Rough figures, taken from calculations and perturbed at random

crystal, case, method, "binding energy Eb (neutral pair from neutral constituents, positive if bound) [eV]"
monoclinic zirconia, Hf–Hf complex (Hf_{Zr}–Hf_{Zr}), approximate HSE06 hybrid DFT, 0.25